Estimated by a model fitted to DFT

surrogate HSE run on monoclinic hafnium oxide [#14], (Si_Hf + Ni_i) complex (remark: shallow levels aren't counted) finished: E(2+/+) - E_VBM = 2.28 eV